According to ML-r2SCAN+rVV10, MgNiF4 in P-1, triclinic has a pressure derivative of the band gap of 7 meV/GPa.
According to ML-r2SCAN+U, n = 3 Ruddlesden-Popper Mn3Ca4O10 has a pressure derivative of the band gap of 26 meV/GPa.